Crystal  Theory  Remark  Electron barrier [eV]
cubic iron(100)/cubic strontium sulfide (100)  ML-r2SCAN+rVV10 with HSE06 band edges  this method failed a lab check  0.5
R-3m Bi4Se3(0001) on P4/nmm BaZrN2(001), fit 2  ML-r2SCAN+rVV10 with HSE06 band edges  this method failed a lab check  1.6
orthorhombic chrome carbide (001)/tetragonal zinc antimonate (101)  ML-r2SCAN+rVV10 with HSE06 band edges  this method failed a lab check  -0.4
Fm-3m TaN(100) on Cmc21 Ge2ON2(010)  ML-r2SCAN+rVV10 with HSE06 band edges  this method failed a lab check  1.6
cubic AuZn(110)/cubic lanthanum phosphide (100)  ML-r2SCAN+rVV10 with HSE06 band edges  this method failed a lab check  -0.4
P63/m Nb3Se4(10-10) on P-421m AgYTe2(001)  ML-r2SCAN+rVV10 with HSE06 band edges  this method failed a lab check  0.5
cubic iron(100)/cubic potassium oxide (111)  ML-r2SCAN+rVV10 with HSE06 band edges  this method failed a lab check  2.2
cubic Ti3AlN(100)/cubic titanium nickel tin (100)  ML-r2SCAN+rVV10 with HSE06 band edges  this method failed a lab check  0.1
cubic ScPd3(100)/cubic lithium antimonide (100), lattice match 2  ML-r2SCAN+rVV10 with HSE06 band edges  this method failed a lab check  0.7
orthorhombic trinickel boride (010)/rhombohedral scandium borate (10-11)  ML-r2SCAN+rVV10 with HSE06 band edges  this method failed a lab check  2.2
hexagonal carbon(0001)/monoclinic alumina(100)  ML-r2SCAN+rVV10 with HSE06 band edges  this method failed a lab check  3.1
cubic titanium nitride (100)/tetragonal lanthanum fluorosulfide (001), lattice match 2  ML-r2SCAN+rVV10 with HSE06 band edges  this method failed a lab check  -0.3
tetragonal Zr5Te4(110)/cubic zinc sulfide (110)  ML-r2SCAN+rVV10 with HSE06 band edges  this method failed a lab check  1.0
P63/mmc Mg(10-10) on F-43m ZnTe(100)  ML-r2SCAN+rVV10 with HSE06 band edges  this method failed a lab check  1.2
tetragonal Hf3Ge2(110)/cubic beryllium selenide (110)  ML-r2SCAN+rVV10 with HSE06 band edges  this method failed a lab check  1.1
cubic PrHg(100)/tetragonal barium orthostannate (001)  ML-r2SCAN+rVV10 with HSE06 band edges  this method failed a lab check; 4f levels left out  0.2